Estimates for ideal, clean interfaces

- Ru(10$\bar{1}$0) [P6$_3$/mmc]/PdHg(110) [P4/mmm] junction: ML-predicted r²SCAN+rVV10 work per unit area to separate the interface into two free surfaces 3 J m-2
- Pnma Ir3Si4(100) on Pm-3m Ti3AlC(100): ML-predicted r²SCAN+rVV10 work per unit area to separate the interface into two free surfaces 3.2 J m-2
- P63/mmc Mg(0001) on I-42m Cu2HgSiTe4(001): ML-predicted r²SCAN+rVV10 (remark: this method failed a lab check: work of separation) work per unit area to separate the interface into two free surfaces 0.7 J m-2
- Ti$_2$O(10$\bar{1}$0) [P$\bar{3}$m1]/SmRh(100) [Pm$\bar{3}$m] junction: ML-predicted r²SCAN+rVV10 work per unit area to separate the interface into two free surfaces 4.7 J m-2